Output of a DFT surrogate for known or invented materials:

With ML-r²SCAN, we obtain for La2ZrN2S2 (I4/mmm) a heat of formation of -2.16 eV per atom.
With ML-r²SCAN, we obtain for MnGa$_3$As$_4$ (P$\bar{4}$3m, #215) a heat of formation of -0.30 eV per atom.
With ML-r²SCAN, we obtain for CaAc$_2$Cu$_2$O$_6$ (I4/mmm, #139) a heat of formation of -2.55 eV per atom.
With ML-r²SCAN, we obtain for NdYSi$_2$Se$_7$ (C2, #5) a heat of formation of -1.27 eV per atom.